crystal, symmetry, theory, result
Co3Ga13Rb2, "Amm2, orthorhombic", "ML-r²SCAN+rVV10, quasi-harmonic to first order", r²SCAN orientation-averaged coefficient of linear thermal expansion at 300 K 16.3 ×10⁻⁶ K⁻¹
Ir2Mn2Ru2SiZn, "Pn-3m, cubic", ML-DFT (r2SCAN), α_V/3 at 300 K 8.4 ×10⁻⁶ K⁻¹
Ge2Li2Mn2Te5, "Cmc21, orthorhombic", "ML-r²SCAN+rVV10, quasi-harmonic to first order", r²SCAN orientation-averaged coefficient of linear thermal expansion at 300 K 15.5 ×10⁻⁶ K⁻¹
CaO5Ti2, "Cmce, orthorhombic", ML-DFT (r2SCAN), α_V/3 at 300 K 8.0 ×10⁻⁶ K⁻¹
Ca2In4S7Se, "Cmcm, orthorhombic", "ML-r²SCAN, quasi-harmonic to first order", r²SCAN orientation-averaged coefficient of linear thermal expansion at 300 K 13.0 ×10⁻⁶ K⁻¹
O3ScY, "Pnma, orthorhombic", ML-DFT (r2SCAN), α_V/3 at 300 K 7.6 ×10⁻⁶ K⁻¹
C3Sc4, "R-3m, rhombohedral", ML-DFT (r2SCAN), α_V/3 at 300 K 7.7 ×10⁻⁶ K⁻¹
Cs4RbCuO3, C2/m, "ML-r²SCAN, quasi-harmonic to first order", r²SCAN orientation-averaged coefficient of linear thermal expansion at 300 K 27.3 ×10⁻⁶ K⁻¹
C5H8N2O4S, Pmc21, "ML-r²SCAN, quasi-harmonic to first order", r²SCAN orientation-averaged coefficient of linear thermal expansion at 300 K 20.9 ×10⁻⁶ K⁻¹
BaCaGa5, "Cmce, orthorhombic", "ML-r²SCAN, quasi-harmonic to first order", r²SCAN orientation-averaged coefficient of linear thermal expansion at 300 K 19.2 ×10⁻⁶ K⁻¹
Bi3Te4, I-43d, "ML-r²SCAN, quasi-harmonic to first order", r²SCAN orientation-averaged coefficient of linear thermal expansion at 300 K 21.4 ×10⁻⁶ K⁻¹
Bi5Co5Nb4, "I-4, tetragonal", "ML-r²SCAN, quasi-harmonic to first order", r²SCAN orientation-averaged coefficient of linear thermal expansion at 300 K 7.8 ×10⁻⁶ K⁻¹
Mg3Au2, I4/mmm, ML-DFT (r2SCAN), α_V/3 at 300 K 18.6 ×10⁻⁶ K⁻¹
GeSe, "R3m, rhombohedral", "ML-r²SCAN+rVV10, quasi-harmonic to first order", r²SCAN orientation-averaged coefficient of linear thermal expansion at 300 K 12.4 ×10⁻⁶ K⁻¹
In2O6ScY, "P2/c, monoclinic", "ML-r²SCAN, quasi-harmonic to first order", r²SCAN orientation-averaged coefficient of linear thermal expansion at 300 K 6.0 ×10⁻⁶ K⁻¹
BHf2Pd2Pt2Ru2, "Pc, monoclinic", "ML-r²SCAN, quasi-harmonic to first order", r²SCAN orientation-averaged coefficient of linear thermal expansion at 300 K 7.9 ×10⁻⁶ K⁻¹
LaMn2NPb, "P1, triclinic", "ML-r²SCAN, quasi-harmonic to first order", r²SCAN orientation-averaged coefficient of linear thermal expansion at 300 K 12.5 ×10⁻⁶ K⁻¹
LiS2Sb, "R-3m, rhombohedral", "ML-r²SCAN+rVV10, quasi-harmonic to first order", r²SCAN orientation-averaged coefficient of linear thermal expansion at 300 K 28.8 ×10⁻⁶ K⁻¹
Be2In15S12Se8Zn3, "P212121, orthorhombic", "ML-r²SCAN+rVV10, quasi-harmonic to first order", r²SCAN orientation-averaged coefficient of linear thermal expansion at 300 K 6.9 ×10⁻⁶ K⁻¹
Au2Be3Ni3Rh4, "Cm, monoclinic", "ML-r²SCAN, quasi-harmonic to first order", r²SCAN orientation-averaged coefficient of linear thermal expansion at 300 K 10.4 ×10⁻⁶ K⁻¹
MgSnZn4, "F-43m, cubic", "ML-r²SCAN, quasi-harmonic to first order", r²SCAN orientation-averaged coefficient of linear thermal expansion at 300 K 25.9 ×10⁻⁶ K⁻¹
O11Ta2W2, "R-3m, rhombohedral", ML-DFT (r2SCAN), α_V/3 at 300 K 3.0 ×10⁻⁶ K⁻¹
As2Au4Y, "P42/mnm, tetragonal", ML-DFT (r2SCAN), α_V/3 at 300 K 16.8 ×10⁻⁶ K⁻¹
GeLa9Ni2S2Se, "I41/amd, tetragonal", ML-DFT (r2SCAN), α_V/3 at 300 K 11.0 ×10⁻⁶ K⁻¹